Estimates for ideal, clean interfaces

| crystal | theory | work of separation [J/m²] |
|---|---|---|
| film of Pd2B(010) [Pnnm] on NbN(100) [Fm-3m] | ML-estimated r2SCAN+rVV10 | 1.86 |